Approximate values from a learned model for possibly hypothetical materials (not simulated directly):

| compound | symmetry | functional | predicted energy gap [eV] |
|---|---|---|---|
| tetragonal Al1 Ga1 Mo2 O10 Zn4 | I-4c2, No. 120 | ML-r2SCAN+U | 1.78 |